# Output of a DFT surrogate for materials that may not exist (not calculations)

1. Fm-3m TiC(100) on R-3 CaPdF6(11-20): ML-r²SCAN+rVV10 (remark: this method failed a lab check) separation work 2.06 J/m^2
2. SrZr3Sb2CS8 (P3m1, #156): ML-DFT (r2SCAN) estimated band-gap energy 0.65 eV
3. Sb(01-12)–1L-MoSSe (S side down) interface: ML-r²SCAN+rVV10 unrelaxed work of separation W_sep 0.37 J/m^2
4. DyPt8Ni4 (I4/mmm, #139), (001) slab: ML-DFT (r2SCAN) specific surface energy 1.82 J/m^2
5. CsBO2 (R-3c), (11-20) surface: ML-r²SCAN+rVV10 VBM depth below vacuum 3.88 eV
6. ZnMg2N2 (P-3m1, #164), neutral vacancy on the Zn sublattice (VZn), under zinc-rich conditions: ML-DFT (r2SCAN) energy of formation 2.52 eV
7. Fm-3m LaMg3(111)/R-3m GaGeTe(0001): ML-r²SCAN+rVV10 with HSE06 band edges (remark: this method failed a lab check) Schottky barrier height for electrons 0.44 eV
8. Be2Ge2As3P (C2, #5), Al dopant on a Ge site (AlGe): ML-hybrid DFT (HSE06) (remark: further charges may be stable) ε(0/−) − Ev 0.03 eV
9. Ba4AgAu (C2/c, #15), (001) slab: ML-r²SCAN+rVV10 vacuum work function 2.47 eV
10. P4/mcc TaTe4(100) on Pnma InSbS3(001): ML-r²SCAN+rVV10 (remark: this method failed a lab check) separation work 0.24 J/m^2
11. amorphous Ge10In11S79: ML-r²SCAN with HSE06's shift (remark: a learned potential made the glass; this method failed a lab check) estimated Tauc band gap 2.15 eV
12. K3Ni2Au3 (I4/mmm, #139): ML-DFT (r2SCAN) bare plasma frequency ωpl 2.01 eV
13. α-CdP2, Se dopant on a P site (SeP): ML-r²SCAN with HSE06 band edges (remark: further charges may be stable) ε(+/0) − Ev 1.48 eV
14. Ca3Fe on amorphous Al2O3: ML-DFT (r2SCAN) (remark: a learned potential made the glass) unrelaxed work of separation 2.65 J/m^2
15. KNa3(SeO3)2 (P-3, #147): ML-DFT (r2SCAN) B0 37.9 GPa
16. amorphous Zr58Ta32Y10 oxide: ML-DFT (r2SCAN) (remark: a learned potential made the glass) static dielectric constant 22.0
17. Zn2SnAsPt4 (R3m), (01-18) surface: ML-RPBE RPBE adsorption energy of O 1.04 eV
18. BaAg2GeSeTe3 (P1): ML-r²SCAN and r²SCAN+rVV10 ion-clamped dielectric constant 9.0
19. I4/mmm Cs2HgO2(101)/I-42d CuAlTe2(110) heterojunction: ML-r²SCAN+rVV10 with HSE06 band edges valence band discontinuity ΔEv (positive if higher in the film) 0.36 eV
20. La(SH)2Cl (P-1, #2): ML-DFT (r2SCAN) hole effective mass mp* 1.43 m₀
21. LaNi4S2 (P4_2/mnm, #136): ML-DFT (r2SCAN) room-temperature resistivity 74 μΩ-cm
22. TaVSe (P4/nmm, #129): ML-r²SCAN+rVV10 estimated band-gap energy 0.00 eV
23. mercury in hexagonal close-packed cobalt at 850 K: ML-DFT (r2SCAN) free energy of grain boundary segregation -0.62 eV
24. VNi2Ga in contact with diamond(111): ML-DFT (r2SCAN) interface energy E_int 3.18 J/m^2